SrCoF5 in C2/c, No. 15
functional: ML-HSE06
estimated band gap: 4.22 eV

AlPNCl5 in P-1
functional: ML-HSE06
estimated band gap: 5.43 eV